Estimates, from a fitted model

ML-estimated volume per atom [Å³]:
LuTeH is 18.97
BiF3Gd2O3 is 14.04
K2MnO8Se2 is 15.42
Pnma BiHgIS2 is 27.6
C4F2MgN8Sr4 is 13.46
HoK3O8P2 is 14.63
Gd2Co2Pb is 21.6
BaGe2PbO6 is 15.80
Gd3Si11 (gadolinium silicide) is 18.12
B2BaMgO5 is 12.34
Br3H5HgO5 is 15.05
Ba7MnFe6H34 (barium manganese iron hydride) is 11.41
KZr2PdCl11 (potassium zirconium palladium chloride) is 27.2
Fm-3m SmInLa2 is 32.4
I3O12Yb is 14.82
RbFeCl3HO10 is 14.59
LuCuTe5H6N3O is 17.28
P312 ClLiNiO6 is 10.95
AgAsF6Se2 is 16.85
PrAgSn0.06Sb1.94 (praseodymium silver tin antimonide) is 25.5
C6In2NO14P4 is 16.51
Sr2Cr0.41Re1.59O6 is 12.42
Nd3FeAlSe7 (neodymium iron aluminum selenide) is 24.2
SrPt2S3 (strontium platinum sulfide) is 21.5